# Machine-learning estimates for possibly hypothetical materials

With ML-r2SCAN meta-GGA, we obtain for ZrPd/a-ZrO2 (remark: a learned potential made the glass) an ideal work of separation with unrelaxed surfaces of 3.50 J m⁻².
Calculations on crystalline Pd3Zr/a-Al2O3 with ML-r2SCAN meta-GGA (remark: a learned potential made the glass) yield an ideal work of separation with unrelaxed surfaces of 2.59 J m⁻².
With ML-r2SCAN meta-GGA, we obtain for HfPb/a-ZrO2, with 4.5 interfacial O atoms per nm² (remark: a learned potential made the glass) an ideal work of separation with unrelaxed surfaces of 3.57 J m⁻².
Calculations on largely disordered Ni3Sr/a-Al2O3 with ML-r2SCAN meta-GGA (remark: a learned potential made the glass) yield an ideal work of separation with unrelaxed surfaces of 2.61 J m⁻².
With ML-r2SCAN meta-GGA, we obtain for MoTi on amorphous SiO2 (remark: a learned potential made the glass) an ideal work of separation with unrelaxed surfaces of 2.83 J m⁻².
Calculations on crystalline Mo3ScN4 on amorphous Al2O3 with 4.5 O/nm² between them with ML-r2SCAN meta-GGA (remark: a learned potential made the glass) yield an ideal work of separation with unrelaxed surfaces of 3.39 J m⁻².
Calculations on largely disordered Ir3La/a-HfO2, with 7 interfacial O atoms per nm² with ML-r2SCAN meta-GGA (remark: a learned potential made the glass) yield an ideal work of separation with unrelaxed surfaces of 3.25 J m⁻².
With ML-r2SCAN meta-GGA, we obtain for Sb3Be/a-HfSiO4 (remark: a learned potential made the glass) an ideal work of separation with unrelaxed surfaces of 0.81 J m⁻².
With ML-r2SCAN meta-GGA, we obtain for crystalline AlRu/a-Al2O3, with 2 interfacial O atoms per nm² (remark: a learned potential made the glass) an ideal work of separation with unrelaxed surfaces of 2.19 J m⁻².
Calculations on crystalline Ta3ScN4 on amorphous Al2O3 with ML-r2SCAN meta-GGA (remark: a learned potential made the glass) yield an ideal work of separation with unrelaxed surfaces of 1.23 J m⁻².
Calculations on Mo3Lu on amorphous HfO2 with ML-r2SCAN meta-GGA (remark: a learned potential made the glass) yield an ideal work of separation with unrelaxed surfaces of 3.34 J m⁻².
Calculations on Bi3Cu/a-ZrO2, with 4.5 interfacial O atoms per nm² with ML-r2SCAN meta-GGA (remark: a learned potential made the glass) yield an ideal work of separation with unrelaxed surfaces of 2.09 J m⁻².